formula	space group	method	remark	result
AlSb/In0.5Ga0.5P0.5Sb0.5 on InP0.625Sb0.375(001)	-	ML-HSE06+SOC	this method failed a lab check	hole barrier from AlSb into In0.5Ga0.5P0.5Sb0.5 -0.1 eV
Cu14ZnAl	Amm2, orthorhombic	ML-r2SCAN meta-GGA	-	bulk elastic modulus 155 GPa